Estimated by a model fitted to DFT

With surrogate HSE06 hybrid DFT, we obtain for C at an interstitial site paired with Sn at the Zn position in zinc oxide ZnO (remark: shallow levels aren't counted) a trap level Et − Ev (0/2+) of 2.08 eV.
Calculations on N on O's site next to N on O's site in monoclinic HfO2 (P21/c) with ML-HSE06 hybrid DFT (remark: shallow levels aren't counted) yield a trap level Et − Ev (2−/1+) of 2.59 eV.